Machine-learning estimates, not calculations

Compound & Space group & Case & Functional & Remark & Result \\
\hline
monoclinic ZrO2 & - & complex of substitutional Cd on the Zr sublattice and an extra, interstitial F atom & surrogate HSE06 & shallow levels aren't counted & thermodynamic charge transition level (+1/0) from the valence band 0.42 eV \\
wurtzite AlN & - & Si on Al's site next to Sn on Al's site & estimated HSE06 & - & binding energy (positive if they attract) (Si_Al(+1) + Sn_Al(+1) → Si_Al–Sn_Al(+2)) -0.5 eV \\
polar orthorhombic HfO2 & Pca21 & Li substituting for Hf directly beside an interstitial Mn atom & ML-HSE06 & - & binding energy for Li_Hf(-3) + Mn_i(+3) → Li_Hf–Mn_i(0) 3.48 eV \\
3C-SiC & F-43m & one Sc atom in place of a host Si atom adjacent to N at a site normally held by C & ML-estimated HSE06 & - & binding energy (positive if they attract) (between neutral defects) 3.23 eV \\
Ga2O3 & C2/m & Bi atom at an interstitial site carrying total charge +1, β-phase & ML-predicted r2SCAN & - & migration enthalpy 0.88 eV \\
silicon & - & Ag_Si-Ag_Si pair & ML-predicted HSE06 & - & Fermi-level-dependent binding energy at mid-gap 1.71 eV \\
2H-WSe2 & - & Sn-on-W substitution and substitutional Sn on the W site side by side & estimated HSE06 & - & E_B (neutral) -0.01 eV \\
bixbyite In2O3 & - & Cd on the In site next to Cl at an O site & surrogate HSE06 & - & neutral binding energy 2.71 eV \\
theta-Al2O3 & C2/m & Fe at an interstitial site adjacent to N on the O sublattice & ML-predicted HSE06 & - & pair binding energy for a Fermi level at mid-gap 1.12 eV \\
wurtzite GaN & P63mc & F interstitial adjacent to one Mo atom in place of a host Ga atom & ML-predicted HSE06 & - & complex binding energy with E_F at the valence band's top 0.22 eV \\
SiO2 & P3221 & interstitial Br, q = +3, α-quartz & estimated r2SCAN & - & energy barrier for diffusion (excluding formation) 0.85 eV \\
diamond & - & Ag_C-V_C complex & ML-HSE06 & - & neutral complex dissociation energy 9.26 eV \\
wurtzite ZnO & - & Li in place of one Zn atom paired with a Sb atom occupying a Zn site & estimated HSE06 & - & binding energy of the pair in charge state 0 0.63 eV \\
tetragonal rutile SnO2 & - & As on O's site next to W on Sn's site & ML-estimated HSE06 & - & binding energy (positive if they attract) (Fermi level at the conduction band's bottom) 1.17 eV \\
Hf0.5Zr0.5O2 in hafnia's polar orthorhombic form, with Hf and Zr in alternate (001) planes & - & As on O's site next to Ge on Hf's site & estimated HSE06 & shallow levels aren't counted & ε(+7/+5) above the valence band maximum 0.89 eV \\
Si2N2O & Cmc21 & vacant nitrogen site beside magnesium replacing a silicon atom & ML-HSE06 & - & binding energy (attraction positive) for Mg_Si(+1) + v_N(+1) → Mg_Si–v_N(+2) 2.87 eV \\
fluorite CaF2 & - & Hf_Ca-Cr_i pair & estimated HSE06 & shallow levels aren't counted & transition level above valence band (0/-1) 8.74 eV \\